Surrogate-model predictions (not first-principles results):

Formula & Space group & Method & High-frequency relative permittivity \\
\hline
Zr2Zn2Cu3Pb2O13 & No. 9 & ML-HSE06 hybrid DFT & 4.84 \\